- (Lu,B)Ox-inserted amorphous SiO2/HfO2 (inserted cations: 75% Lu, 25% B): ML-r2SCAN (remark: a learned potential made the glass; this method failed a lab check; the HfO2 is largely crystalline) Vth shift -0.204 V
- Mo3Ga2O12 [P4/mmm, #123]: ML-r2SCAN (remark: without LO-TO splitting) maximum zone-center phonon frequency (no LO-TO splitting) 1050 1/cm
- Mo2Hf2Pr3P4 [P-62m, #189]: ML-r2SCAN (remark: 4f levels left out) predicted energy gap 0.00 eV
- MnTi2Ge2 [P4/mbm, #127]: ML-r2SCAN enthalpy of formation -0.55 eV atom⁻¹
- PtCr2VN [P4/mmm, #123]: ML-r2SCAN electrical resistivity at 300 K 27.7 micro-ohm cm
- In0.1875Al0.1875Ga0.625As0.5Sb0.5–gallium antimonide heterointerface, strained to InP (001): ML-HSE06 with spin–orbit coupling (remark: this method failed a lab check) conduction band offset (GaSb relative to In0.1875Al0.1875Ga0.625As0.5Sb0.5) 0.31 eV
- Ti3InS6 [R-3, #148]: ML-PBEsol shear modulus of elasticity 21.9 GPa
- NaP3H39C23IO9 [P-1]: ML-r2SCAN and r2SCAN+rVV10 electronic dielectric constant 2.61
- GeS2 [Ibam, #72]: ML-r2SCAN+rVV10 Tr(κL)/3 of the isotopically pure material at room temperature (BTE, r2SCAN functional) 7.4 W m-1 K-1
- RbTaP2O8 [C2/m, #12]: ML-r2SCAN electron effective mass 1.55 m_e
- amorphous hafnium silicate with a crystalline niobium carbide overlayer: ML-r2SCAN (remark: a learned potential made the glass) rigid work of separation 1.08 J/m2
- Rh2RuCo [P-6m2, #187]: ML-r2SCAN electrical resistivity at 300 K 14.9 micro-ohm cm
- amorphous Ga10Sb13Se43S34: an ML model of a learned potential density (d) 4.02 g cm⁻³
- orthorhombic tantalum(V) nitride (110)/orthorhombic calcium chloride (010) heterointerface: ML-r2SCAN+rVV10 with HSE06 band edges valence band offset (Ta3N5 relative to CaCl2) 1.72 eV
- amorphous Si65La30B5 oxide: ML-r2SCAN+rVV10 (remark: a learned potential made the glass) energy of formation -3.21 eV atom⁻¹
- β-Al0.5In0.5GaO3/β-Al1.5In0.5O3 on β-In0.5Ga1.5O3(001): an ML model of a dielectric-dependent hybrid with spin–orbit coupling (remark: this method failed a lab check) conduction band offset (β-Al1.5In0.5O3 relative to β-Al0.5In0.5GaO3) 0.75 eV
- Ti8YHN8 [P3m1, #156]: ML-r2SCAN predicted energy gap 0.00 eV
- AgCsO [I4/mmm, #139], N-on-O substitution (N_O): ML-r2SCAN+rVV10 with HSE06 band edges (remark: further charges may be stable) (0/+) defect level above the top of the valence band 0.55 eV
- vanadium diboride on top of InAlAs2(110): ML-r2SCAN interfacial energy 1.74 J/m2
- Nb2K2C2O9 [Pm, #6], T = 300 K: ML-r2SCAN monoisotopic lattice thermal conductivity 1.35 W m-1 K-1
- TeSO4 [Cc, #9], N-on-Te substitution (N_Te): an ML model of the study of a defect (r2SCAN, against HSE06's band edges, with one trapped carrier's self-interaction removed) (remark: further charges may be stable) mid-gap defect formation energy in the most favourable chemical-potential limit 3.08 eV
- ruthenium(0001)–α-cristobalite-type silica(101) interface: ML-r2SCAN+rVV10 with HSE06 band edges n-type Schottky barrier height 3.66 eV
- amorphous (Bi2O3)0.87(Sc2O3)0.13: ML-r2SCAN+rVV10 (remark: a learned potential made the glass) modulus of elasticity 45.6 GPa
- AgGaSe2 [I-42d], Co on Ga's site: ML-HSE06 (remark: further charges may be stable) (−/0) defect level above the top of the valence band 0.11 eV
- amorphous As43Si6S51: ML-r2SCAN+D3 (remark: a learned potential made the glass) ΔEf -0.14 eV atom⁻¹
- amorphous silica with a Si3Ir overlayer: ML-r2SCAN (remark: a learned potential made the glass; this method failed a lab check) effective workfunction Φ_eff 4.23 eV
- Sm3MoO9B [P1, #1]: ML-r2SCAN (remark: without LO-TO splitting) maximum zone-center phonon frequency (no LO-TO splitting) 1360 1/cm
- cubic cadmium sulfide (110)/ZnZrAs2(110) (I-42d) stack: ML-r2SCAN+rVV10 (remark: this method failed a lab check) work of separation 1.05 J/m2
- Sc2Au2Ba3Cs2S10 [C2/m, #12]: ML-r2SCAN+rVV10 (remark: without LO-TO splitting) maximum zone-center phonon frequency (no LO-TO splitting) 383 1/cm
- amorphous B0.39Si0.37Zr0.24O1.547N0.172: ML-r2SCAN (remark: a learned potential made the glass) εs 7.10
- Cu2Pt3Co [Cmmm, #65], (010) slab: ML-r2SCAN work function Φ 5.06 eV
- V2ZnC4O13 [P-42m], (101) surface: ML-r2SCAN+U ionization energy 6.83 eV